Predictions of a model fitted to DFT for possibly hypothetical materials (not first-principles results)

| formula | symmetry | functional | mean electron mass [electron masses] |
|---|---|---|---|
| Ba4TmTi2Si2P13 | Fmm2 | ML-r2SCAN meta-GGA | 1.0 |
| triclinic SrSi2O5 | P-1 | ML-r2SCAN meta-GGA | 0.5 |
| C15Na8O7S | P-1 | ML-r2SCAN+rVV10 | 3 |
| monoclinic Y4Lu4Te4SeSN4 | C2/m | ML-r2SCAN meta-GGA | 0.6 |
| monoclinic TiV2In4Te9Se4 | P21 | ML-r2SCAN+rVV10 | 4 |
| orthorhombic Y6Si2Ge4Pb3O24 | Cmc21 | ML-r2SCAN meta-GGA | 1.0 |
| NaH2PO4 | P21/c | ML-r2SCAN meta-GGA | 0.5 |
| monoclinic C10H12Gd2O16 | P21/c | ML-r2SCAN+rVV10 | 11 |
| monoclinic YV3S9 | C2 | ML-r2SCAN meta-GGA | 3 |
| monoclinic RbCrBr4 | C2/c | ML-r2SCAN+rVV10 | 5 |
| tetragonal BaCr4Sb2O12 | I4/m | ML-r2SCAN+U | 4 |
| monoclinic MgTaO4 | P2/c | ML-r2SCAN meta-GGA | 5 |
| triclinic K2Mg(SO4)2·2H2O | P-1 | ML-r2SCAN meta-GGA | 0.5 |
| orthorhombic Co2HfSnO6 | Pba2 | ML-r2SCAN meta-GGA | 0.4 |
| monoclinic Zr2O3(NO3)2 | C2/m | ML-r2SCAN+rVV10 | 5 |
| monoclinic Li2Be(SeO3)2 | C2/m | ML-r2SCAN+rVV10 | 1.6 |
| monoclinic (NH3)2·H2Li | P21/c | ML-r2SCAN+rVV10 | 0.7 |
| tetragonal TeSeO4 | P42/nmc | ML-r2SCAN+rVV10 | 0.9 |
| tetragonal Rb4YNp3O12 | I4/mmm | ML-r2SCAN+U | 4 |
| C12H19N3O5 | C2 | ML-r2SCAN meta-GGA | 9 |
| Li4MnV3(PO4)4 | Pm | ML-r2SCAN+U | 0.6 |
| orthorhombic MgB12C2 | - | ML-r2SCAN meta-GGA | 0.6 |
| monoclinic CaLu2HfSe6 | Cc | ML-r2SCAN+rVV10 | 0.7 |
| rhombohedral GaSiPSe | R3m | ML-r2SCAN+rVV10 | 0.4 |